| compound | symmetry | system | theory | remark | result |
|---|---|---|---|---|---|
| P63mc gallium nitride (11-20) with a F-43m gallium arsenide (100) overlayer | - | - | ML-r2SCAN+rVV10 with HSE06 band edges | - | valence band offset ΔEv (positive if lower in GaN) 1.2 eV |
| (01-14)-oriented Mo3N4 surface | P-3m1 | - | ML-r2SCAN | - | work function φ 4.4 eV |
| MgGa2O4 | Imma | Mg migration by the vacancy mechanism, charge: 2, path: the easiest | ML-HSE06 on a learned potential's paths | - | activation energy for migration 1.2 eV |
| KHfF5 | Immm | - | ML-r2SCAN | - | predicted energy gap 7.5 eV |
| tungsten dinitride (WN2) | Fd-3m | H in an interstitial position (H_i) | ML-HSE06 | further charges may be stable | (+/0) charge transition level above the VBM 1.4 eV |
| (11-20)-oriented Rh4GaSb surface | P-6m2 | - | ML-r2SCAN | - | surface energy per unit area 1.6 J/m² |
| Ag6GeO4(SO4) | I41/amd | pair of Ag_Ge and Ge_Ag antisite defects, charge: 0 | ML-r2SCAN | - | defect formation energy E_form of a closely spaced antisite pair 5.2 eV |
| P63/mmc Ti2AlN(0001) grown on P63mc molybdenum mononitride (10-11), lattice match 3 | - | - | ML-r2SCAN+rVV10 | this method failed a lab check | work of separation (WoS) 5.3 J/m² |